Q: What does ML-r²SCAN give for nickel cobalt sulfide (NiCo2S4) (space group P4122)?
A: The predicted energy band gap is 0.00 eV.

Task: estimate the ML-r²SCAN result for Mg4CaGa2 intermetallic (space group Pnnm).
Answer: predicted energy band gap 0.00 eV

Task: estimate the ML-r2SCAN+rVV10 result for Pd4Pt5 intermetallic (space group I4/mmm).
Answer: predicted energy band gap 0.00 eV

Q: What does ML-r²SCAN give for Hf5Mo3O19 (space group P-1)?
A: The predicted energy band gap is 2.57 eV.

Task: estimate the ML-r²SCAN result for Hf4CrZn3 (space group P4/mmm).
Answer: predicted energy band gap 0.00 eV

Task: estimate the ML-r2SCANh result for Hf7Sn(CN2)16 (space group C2).
Answer: predicted energy band gap 3.60 eV

Task: estimate the ML-r2SCAN+rVV10 result for lanthanum mercury antimonide (La2HgSb4) (space group P-4m2).
Answer: predicted energy band gap 0.00 eV

Task: estimate the ML-r²SCAN result for Ca3Au2Sn intermetallic (space group P4/mmm).
Answer: predicted energy band gap 0.00 eV